Estimates, from a fitted model

# ML-estimated average atomic volume [Å³]; ML-estimated ΔH_f [eV per atom]
Li5SbC8N8, 16.3, -0.08
Li2Zr(YO3)2, 12.3, -3.41
NaAlGeO4, 13.7, -2.59
Li2VP2O8, 11.5, -2.60
Na2.9Ag0.1AsSO15, 16.3, -0.81
CaHo2O4, 13.8, -3.73
HgAl2H8, 13.4, 0.04
Sr3FeSb3Ni3F6, 17.7, -2.12